Learned estimates of DFT results for real and hypothetical materials

[ML-DFT (r2SCAN)] largely disordered CaMg on amorphous Al2O3 (remark: a learned potential made the glass; this method failed a lab check): effective work function = 3.17 eV